HfTi5Al3 in P6_3/mcm; ML-DFT (r2SCAN); optical dielectric constant (imaginary part, 633 nm): 22.1